These calculated values have been blurred a little, so none is exact

HfO2 in P21/c, interstitial N atom, q = -3, monoclinic by approximate HSE06 (remark: The r2SCAN search in 96 sites also met a path whose top is at only about 1.3 eV) => migration enthalpy (within the (1 0 0) plane) 2.75 eV